About these data: all values are estimated by a machine-learned model of the named method and are neither calculated nor measured. Some random noise has been added.

The segregation energy per dopant atom obtained with ML-r2SCAN for Mo at an interstitial site at the interface of Si(001) with an overlayer of NbB (remark: an idealized interface) is -2.90 eV.
For the complex binding energy (sum of the two neutral formation energies minus that of the neutral pair) of a complex of Ca substituting for Ge and vanadium at a site normally held by Si at nearest-neighbour separation in SiGe, ordered as zinc blende (the real alloy is random), ML-HSE06 yields 3.00 eV.
Question: For a complex of Zr occupying one Ge site and Hf at an interstitial site at nearest-neighbour separation in germanium, what is the association energy (energy released on pairing, with all species neutral) in ML-HSE06? Answer: 1.6 eV.
The relaxed work of separation (impurity left on the energetically preferred surface) obtained with ML-r2SCAN+rVV10 for the NiAl(110)/Si-ended FeSi-type CoSi(111) junction incorporating 7.5e14 O atoms per square centimetre (remark: this method has passed no lab check, and failed one on pairs that react) is 1.5 J/m².
Applied to the Pt3Sn(111)/Y2Si2O7(110) (thortveitite structure) boundary decorated with F impurities at 1.1e15 cm⁻² (remark: not checked against measurements), ML-r2SCAN gives the interfacial work of separation as about 1.2 J/m2.
ML-HSE06 | Mg occupying one Y site directly beside Au at an interstitial site in bixbyite Y2O3 | pair dissociation energy (energy needed to split the neutral pair into isolated neutral defects) | 2.24 eV
The ML-r2SCAN+rVV10 relaxed separation energy per unit area for Sn(100) on RuB2(110) (ruthenium diboride structure) with H at 1/3 monolayer coverage where the two meet (remark: this method has passed no lab check, and failed one on pairs that react) is 1.6 J/m².
For Te on a host lattice site at the buried interface of TaRh3-covered Si(110) (remark: an idealized interface), the interface segregation energy (lowest-energy interface site minus semiconductor bulk site) at the ML-r2SCAN level of theory is -2.1 eV.
For Co(0001) on HfO2(111) (baddeleyite structure) with 4.1 atoms/nm² of O trapped beneath the film (remark: not checked against measurements), we find the ML-r2SCAN work of adhesion (energy per area to part the interface into relaxed surfaces, leaving the impurity where the energy is lower) to be about 1.0 J/m².
Method: ML-HSE06; property: total binding energy (fully separated minus clustered, neutral charge states throughout); structure: the Se3SnV cluster in Si; value: 8.67 eV.
For the Ni_i defect at the interface of Si(110) with an overlayer of Ga (α-gallium) (remark: an idealized interface), the segregation energy (minimum dopant energy over interface sites minus its energy within the semiconductor) expected from ML-r2SCAN is -1.59 eV.
According to ML-HSE06, the binding energy (cost of moving the two defects far apart, all species neutral) for the first-neighbour pair formed by the Pd-on-Si substitution and Ni substituting for Ge in SiGe, ordered as zinc blende (the real alloy is random) equals 1.0 eV.
ML-HSE06 predicts the neutral-pair binding energy for the first-neighbour pair formed by the Cl interstitial and Ni occupying one In site in InGaAs2 (P-4m2) to be 0.3 eV.
Checked the ML-HSE06 neutral-pair binding energy for Ge on the N sublattice and Sc on the N sublattice side by side in orthorhombic Si2N2O and got 2.1 eV.
Note on a film of Cu(001) on B-ended aluminium diboride-type TaB2(0001) with C impurities at 8.3e14 cm⁻² at the interface (remark: not checked against measurements): work of separation with ML-r2SCAN is 1.40 J/m².
Applied to one Bi atom in place of a host Si atom adjacent to Hf substituting for Ge in SiGe, ordered as zinc blende (the real alloy is random), ML-HSE06 gives the pair dissociation energy (energy needed to split the neutral pair into isolated neutral defects) as 1.6 eV.
When Sc at a site normally held by Y paired with a single N interstitial at nearest-neighbour distance in bixbyite Y2O3 is treated with ML-HSE06, the neutral complex binding energy is 0.93 eV.
